These calculated values have been blurred a little, so none is exact

Formula & Space group & Case & Method & Remark & Result \\
\hline
α-quartz SiO2 & - & Mg on the Si sublattice in the first coordination shell of substitutional C on the Si site & approximate HSE06 & C_Si–Mg_Si can rearrange into a lower defect & binding energy (positive if they attract) (C_Si(0) + Mg_Si(-2) → C_Si–Mg_Si(-2)) 0.46 eV \\
wurtzite AlN & P63mc & Ga_Al-Zr_Al pair & approximate HSE06 & - & binding energy associated with Ga_Al(0) + Zr_Al(0) → Ga_Al–Zr_Al(0) -0.16 eV \\
Hf0.5Zr0.5O2 in hafnia's polar orthorhombic form, with Hf and Zr in alternate (001) planes & - & substitutional Sr on the Hf site immediately neighbouring the V_O defect & approximate HSE06 & - & pair binding energy (Sr_Hf(-2) + v_O(-2) → Sr_Hf–v_O(-4)) -0.18 eV \\
monoclinic ZrO2 & P21/c & Nb on the Zr site next to an extra, interstitial F atom & approximate HSE06 & Nb_Zr–F_i can rearrange into a lower defect; F_i can rearrange into a lower defect & pair binding energy for a Fermi level at mid-gap 0.13 eV \\
orthorhombic Si2N2O & - & O_N substitution beside aluminum substituting for silicon & approximate HSE06 & - & fixed-charge binding energy (q = 0) 1.41 eV \\
ferroelectric orthorhombic HfO2 & - & Si on Hf's site next to Ta on Hf's site & approximate HSE06 & the host may rearrange around Si_Hf–Ta_Hf(+3) & pair binding energy at total charge +3 0.29 eV \\
4H-SiC & - & substitutional Be on the Si sublattice next to a Ga_Si substitution & approximate HSE06 & - & pair binding energy for a Fermi level at the conduction band's bottom -1.01 eV \\
cassiterite (SnO2) & - & N on O's site next to N on O's site & approximate HSE06 & - & binding energy of the complex formed via N_O(-1) + N_O(0) → N_O–N_O(-1) 0.45 eV \\
InGaZnO4 & P2/m & F on O's site next to interstitial H, an ordered alloy & approximate HSE06 & - & binding energy for all-neutral constituents -0.43 eV \\
cubic Y2O3 & Ia-3 & calcium at an yttrium site paired with a Hf_Y substitution & approximate HSE06 & - & binding energy evaluated at mid-gap 0.47 eV \\
h-BN & P63/mmc & Mg on B's site next to Mg on B's site & approximate HSE06 & the host may rearrange around Mg_B–Mg_B(+1); Mg_B–Mg_B can rearrange into a lower defect & binding energy (attraction positive) for Mg_B(0) + Mg_B(+1) → Mg_B–Mg_B(+1) 3.09 eV \\
zinc-blende GaAs & - & As_Ga-B_Ga complex & approximate HSE06 & - & binding energy (positive if they attract) (As_Ga(+2) + B_Ga(0) → As_Ga–B_Ga(+2)) -0.12 eV \\
alpha-Al2O3 & R-3c & zirconium substituting for aluminum beside silicon on the aluminum site & approximate HSE06 & some electrons of Si_Al–Zr_Al(-3) may be the host's own; some electrons of Si_Al(-2) may be the host's own & association energy for Si_Al(-2) + Zr_Al(-1) → Si_Al–Zr_Al(-3) 2.05 eV \\
bixbyite In2O3 & Ia-3 & Mg at a site normally held by In and substitutional Ge on the In site on neighbouring sites & approximate HSE06 & - & binding energy evaluated at mid-gap 0.28 eV \\
tetragonal SrTiO3 & I4/mcm & single La atom replacing Sr and F occupying one O site on neighbouring sites & approximate HSE06 & sensitive to the host's soft mode; the perfect host can distort, which the reference lacks & binding energy (positive if they attract) (F_O(+1) + La_Sr(+1) → F_O–La_Sr(+2)) -0.02 eV \\
hexagonal GaN & - & Ge_Ga-Mg_Ga complex & approximate HSE06 & - & binding energy (positive if they attract) (between neutral defects) 3.85 eV \\
cubic Sc2O3 & Ia-3 & substitutional Zr on the Sc site as a nearest neighbour of Si occupying one Sc site & approximate HSE06 & - & binding energy (positive if they attract) (Si_Sc(+1) + Zr_Sc(0) → Si_Sc–Zr_Sc(+1)) 0.32 eV \\
zinc-blende GaP & - & 1NN complex of Te on the P sublattice with N on the P sublattice & approximate HSE06 & the host may rearrange around N_P–Te_P(-1) & binding energy associated with N_P(0) + Te_P(+1) + 2 e⁻ → N_P–Te_P(-1) 0.57 eV \\
β-Ga2O3 & - & Fe_Ga-Li_Ga pair & approximate HSE06 & - & binding energy (positive if they attract) (Fe_Ga(0) + Li_Ga(-1) → Fe_Ga–Li_Ga(-1)) 0.96 eV \\
molybdenite (MoS2) & P63/mmc & nearest-neighbor pair of Ti substituting for Mo and Se in place of one S atom & approximate HSE06 & - & energy lowering upon pairing, Se_S(0) + Ti_Mo(-2) → Se_S–Ti_Mo(-2) 0.28 eV \\
zinc-blende CdTe & - & one As atom in place of a host Te atom adjacent to a vacant Cd site & approximate HSE06 & As_Te–v_Cd(+2) can rearrange into a lower defect; As_Te–v_Cd can rearrange into a lower defect; the host may rearrange around As_Te(+1) & binding energy of the +2 complex 1.7 eV \\
rock-salt MgO & - & first-neighbour pair formed by the B_Mg substitutional defect and N on the O sublattice & approximate HSE06 & - & pair binding energy (B_Mg(+1) + N_O(-1) → B_Mg–N_O(0)) 1.83 eV \\
zinc-blende ZnTe & - & 1NN complex of Cl on the Te sublattice with Al on the Zn sublattice & approximate HSE06 & the host may rearrange around Al_Zn–Cl_Te(0); Al_Zn–Cl_Te can rearrange into a lower defect & charge-neutral pair binding energy 1.3 eV \\
diamond cubic Si & Fd-3m & Zn_Si-Zn_Si complex & approximate HSE06 & - & pair binding energy (Zn_Si(0) + Zn_Si(0) → Zn_Si–Zn_Si(0)) 1.75 eV \\
rutile TiO2 & P42/mnm & V_O-V_Ti complex & approximate HSE06 & sensitive to the host's soft mode & binding energy (positive if they attract) (v_O(+2) + v_Ti(-4) → v_O–v_Ti(-2)) 1.54 eV \\
hafnon, HfSiO4 & - & La on the Hf sublattice and substitutional Si on the Hf site side by side & approximate HSE06 & - & binding energy (positive if they attract) (La_Hf(-1) + Si_Hf(+1) → La_Hf–Si_Hf(0)) 0.95 eV \\
zircon-type ZrSiO4 & - & nearest-neighbor pair of substitutional P on the Si sublattice and F in place of one O atom & approximate HSE06 & - & binding energy (positive if they attract) (F_O(+1) + P_Si(+1) → F_O–P_Si(+2)) -0.93 eV \\
hexagonal La2O3 & - & substitutional Sr on the La site directly beside one Y atom in place of a host La atom & approximate HSE06 & - & binding energy for E_F pinned at mid-gap 0.13 eV \\
zinc-blende InP & F-43m & Sn_In-V_In complex & approximate HSE06 & Sn_In–v_In(+1) can rearrange into a lower defect; Sn_In–v_In can rearrange into a lower defect; v_In(0) can rearrange into a lower defect; the host may rearrange around v_In(0); v_In can rearrange into a lower defect & binding energy for E_F pinned at the valence band's top 0.11 eV \\
wurtzite ZnO & - & Na on Zn's site next to S on O's site & approximate HSE06 & a level of Na_Zn may be missing & binding energy (positive if they attract) (Na_Zn(-1) + S_O(0) → Na_Zn–S_O(-1)) 0.14 eV \\
diamond & - & O substituting for C and O substituting for C side by side & approximate HSE06 & - & defect-pair binding energy for O_C(0) + O_C(+1) → O_C–O_C(+1) 4.43 eV \\
β-Si3N4 & - & substitutional C on the Si site directly beside O at a site normally held by N & approximate HSE06 & - & binding energy (positive if they attract) (Fermi level at the valence band's top) 1.28 eV \\